Machine-learning estimates, not calculations

Compound	Method	Remark	Ideal work of separation [J/m2]
ZnAl₂O₄ (001) covered by TiN (001)	ML-estimated r²SCAN+rVV10	this method failed a lab check: a work of adhesion's change between two substrates	2.4
Fd-3m ZrW2(100) on Fm-3m ScSe(100)	ML-estimated r²SCAN+rVV10	-	2.8
P42/mnm TiO2(110) on Pna21 ZnCl2(010)	ML-estimated r²SCAN+rVV10	-	0.7
orthorhombic CuSe₂ (101)/cubic NbRuSb (100) stack	ML-estimated r²SCAN+rVV10	this method failed a lab check: work of separation	2.2
cubic Pd₃Sn (111)/hexagonal MoC (112̄0) stack	ML-estimated r²SCAN+rVV10	-	3.5
orthorhombic V₂C (010)/trigonal CaSb₂O₆ (112̄0) stack	ML-estimated r²SCAN+rVV10	this method failed a lab check: work of separation	4.7
monoclinic Sr₂Ru₃O₁₀ (100)/tetragonal Hf₂Si (101) stack	ML-estimated r²SCAN+rVV10	-	3.4
tetragonal Ta₂Se (001)/cubic Li (100) stack	ML-estimated r²SCAN+rVV10	-	1
P63/mmc Hf2S(0001) on Pm-3m LaMg(100)	ML-estimated r²SCAN+rVV10	-	2.8
cubic YMg (111)/cubic Ir (100) stack	ML-estimated r²SCAN+rVV10	-	4.5
cubic TbAs (100)/tetragonal MnPt (101) stack	ML-estimated r²SCAN+rVV10	-	2.2
hexagonal Hf₅Si₃ (0001)/hexagonal ZrTe (112̄0) stack	ML-estimated r²SCAN+rVV10	-	2.8
P63/mmc MoSe2(0001) on P21/c Bi2O3(010)	ML-estimated r²SCAN+rVV10	-	0.2
Pm-3m PrB6(111) on Pbam Ca2SnO4(010)	ML-estimated r²SCAN+rVV10	this method failed a lab check: work of separation	1.7
Pbcn W2C(101) on C2/m Nb2Se(100)	ML-estimated r²SCAN+rVV10	-	3.1
cubic Co (111)/hexagonal ThNi₂ (101̄1) stack	ML-estimated r²SCAN+rVV10	-	3.7
tetragonal HfO₂ (001)/orthorhombic CaSO₄ (010) stack	ML-estimated r²SCAN+rVV10	-	0.6
monoclinic Co₂Al₉ (001)/cubic Ir (100) stack	ML-estimated r²SCAN+rVV10	-	7.1
cubic SrZrO₃ (100)/cubic KMgH₃ (100) stack	ML-estimated r²SCAN+rVV10	-	0.9
I4/mmm In(110) on I4/mcm Mo2B(211)	ML-estimated r²SCAN+rVV10	-	2.6
P63/mmc Er(0001) on Cmcm NiB(111)	ML-estimated r²SCAN+rVV10	-	3.8
tetragonal Zr₃Si (110)/hexagonal Zr₅Ge₃ (101̄0) stack	ML-estimated r²SCAN+rVV10	-	3.7
MgB₂ (101̄1) covered by Os (0001)	ML-estimated r²SCAN+rVV10	this method has passed no lab check, and failed one on pairs that react	3.8
Ti-ended CaTiO₃ (010) covered by K (110)	ML-estimated r²SCAN+rVV10	this method failed a lab check: a work of adhesion's change between two substrates	1